Surrogate-model predictions

Calculations on trigonal Co₂AlSi₂(0001) with a tetragonal TaO₂(110) overlayer with estimated r²SCAN+rVV10 yield an ideal work of separation of 1.6 J m⁻².

Calculations on V(110) deposited on VSi₂(11−21) with estimated r²SCAN+rVV10 (remark: this method has passed no lab check, and failed one on pairs that react) yield an ideal work of separation of 4.6 J m⁻².